Machine-learning estimates, not calculations

hexagonal Pt2B(10-10)/face-centered cubic Au(100) stack by ML-predicted r2SCAN+rVV10 -> W_sep 2.59 J/m2
tetragonal TiAl(101)/hexagonal Dy(10-10) stack by ML-predicted r2SCAN+rVV10 -> W_sep 2.55 J/m2
MgCu2-type ScNi2(110)/hexagonal TaSi2(10-10) stack by ML-predicted r2SCAN+rVV10 -> W_sep 4.92 J/m2
P63/mmc TaS2(0001) on Fm-3m NaBr(100) by ML-predicted r2SCAN+rVV10 (remark: this method failed a lab check: work of separation) -> W_sep 0.26 J/m2
cubic CdS(111)A/rhombohedral RbHoSe2(0001) stack by ML-predicted r2SCAN+rVV10 -> W_sep 0.3 J/m2
rhombohedral Ga2O3(01-12)/rhombohedral BaTiF6(10-10) stack by ML-predicted r2SCAN+rVV10 -> W_sep 0.74 J/m2
Sr(111) on top of NaTaO3(001) by ML-predicted r2SCAN+rVV10 (remark: this method failed a lab check: a work of adhesion's change between two substrates) -> W_sep 1.12 J/m2
α-Ti3AlC2(0001)/cubic ScPt(110) stack by ML-predicted r2SCAN+rVV10 -> W_sep 3.44 J/m2
t-HfO2(101)/zircon-type YVO4(100) stack by ML-predicted r2SCAN+rVV10 -> W_sep 1.4 J/m2
P63/mmc Ti2GaN(0001) on I4/mcm CuAl2(211) by ML-predicted r2SCAN+rVV10 -> W_sep 4.11 J/m2
P63/mmc Co(10-11) on Pa-3 RuTe2(100) by ML-predicted r2SCAN+rVV10 (remark: this method failed a lab check: work of separation) -> W_sep 1.92 J/m2
hexagonal SrPd5(11-21)/trigonal CaSb2O6(11-20) stack by ML-predicted r2SCAN+rVV10 (remark: this method failed a lab check: work of separation) -> W_sep 1.75 J/m2
AgMg(110) on top of B-terminated ScB2(11−21) by ML-predicted r2SCAN+rVV10 (remark: this method has passed no lab check, and failed one on pairs that react) -> W_sep 2.45 J/m2
CaCu5-type ThIr5(11-21)/body-centered cubic W(110) stack by ML-predicted r2SCAN+rVV10 -> W_sep 5.36 J/m2
chalcopyrite MgGeAs2(110)/hexagonal SrCuAs(10-12) stack by ML-predicted r2SCAN+rVV10 -> W_sep 1.23 J/m2
cubic RuAl(111)/CsCl-type VTc(100) stack by ML-predicted r2SCAN+rVV10 -> W_sep 5.87 J/m2
tetragonal HfSiS(001)/tetragonal TiAl(001) stack by ML-predicted r2SCAN+rVV10 -> W_sep 2.76 J/m2
hexagonal WC(10-10)/hexagonal BeO(11-20) stack by ML-predicted r2SCAN+rVV10 (remark: this method failed a lab check: work of separation) -> W_sep 0.35 J/m2
rhombohedral Ti8C5(01-12)/tetragonal WB(001) stack by ML-predicted r2SCAN+rVV10 -> W_sep 4.64 J/m2
orthorhombic CaAg(001)/orthorhombic Ni2Si(001) stack by ML-predicted r2SCAN+rVV10 -> W_sep 2.45 J/m2
hexagonal MoN(11-20)/cubic ScPd3(110) stack by ML-predicted r2SCAN+rVV10 -> W_sep 3.22 J/m2
monoclinic ZrS3(001)/orthorhombic BiTaO4(010) stack by ML-predicted r2SCAN+rVV10 -> W_sep 0.23 J/m2
MgCu2-type HfMo2(100)/cubic BaMoO3(100) stack by ML-predicted r2SCAN+rVV10 -> W_sep 3.46 J/m2
FeB-type ZrGe(001)/cubic V3Ge(110) stack by ML-predicted r2SCAN+rVV10 -> W_sep 3.33 J/m2